Values estimated by a neural network for possibly hypothetical materials (not simulated directly)

At the ML-r2SCAN meta-GGA level, calcium bismuth iridium oxide (Ca3Bi3IrO10) in P4/mcc (at 300 K) shows a κ_lat (grain size 100 nm) of 1.71 W/(m·K).
At the ML-r2SCAN+rVV10 level, cobalt beryllium aluminum telluride (CoBeAlTe3) in Cm (at 300 K) shows a κ_lat (grain size 100 nm) of 6.8 W/(m·K).
At the ML-r2SCAN meta-GGA level, titanium nickel germanide (TiNiGe) in F-43m (at 300 K) shows a κ_lat (grain size 100 nm) of 15.7 W/(m·K).
At the ML-r2SCAN+U level, SnGeIrO6 in P42nm (at 300 K) shows a κ_lat (grain size 100 nm) of 13.4 W/(m·K).
According to ML-r2SCAN meta-GGA, K2BiF5 (potassium pentafluorobismuthate(III)) in Pnma (at 300 K) has a κ_lat (grain size 100 nm) of 0.80 W/(m·K).
At the ML-r2SCAN+U level, tin iridium titanium oxide (SnIrTiO6) in P42nm (at 300 K) shows a κ_lat (grain size 100 nm) of 8.7 W/(m·K).
According to ML-r2SCAN+U, cobalt manganese gold oxide (CoMn2AuO6) in C2/m (at 300 K) has a κ_lat (grain size 100 nm) of 15.7 W/(m·K).
According to ML-r2SCAN meta-GGA, magnesium zirconium nitride (MgZrN2) in Pmmn (at 300 K) has a κ_lat (grain size 100 nm) of 8.1 W/(m·K).
At the ML-r2SCAN meta-GGA level, MgF2 (magnesium fluoride) in Pbca (at 300 K) shows a κ_lat (grain size 100 nm) of 7.3 W/(m·K).
At the ML-r2SCAN+rVV10 level, PtGeSeO2 in C2/m (at 300 K) shows a κ_lat (grain size 100 nm) of 8.8 W/(m·K).
According to ML-r2SCAN+U, BaAg(SO4)2 in P-1 (at 300 K) has a κ_lat (grain size 100 nm) of 1.08 W/(m·K).
At the ML-r2SCAN meta-GGA level, SrIInSe2S in Cmcm (at 300 K) shows a κ_lat (grain size 100 nm) of 0.79 W/(m·K).
According to ML-r2SCAN meta-GGA, C14H18O8 in P21 (at 300 K) has a κ_lat (grain size 100 nm) of 1.16 W/(m·K).
At the ML-r2SCAN+rVV10 level, FeNiAs8 in P21 (at 300 K) shows a κ_lat (grain size 100 nm) of 6.0 W/(m·K).
At the ML-r2SCAN meta-GGA level, Na4GeS4 in P-421c (at 300 K) shows a κ_lat (grain size 100 nm) of 1.01 W/(m·K).
At the ML-r2SCAN meta-GGA level, Sr3AlHO4 in Pnma (at 300 K) shows a κ_lat (grain size 100 nm) of 1.95 W/(m·K).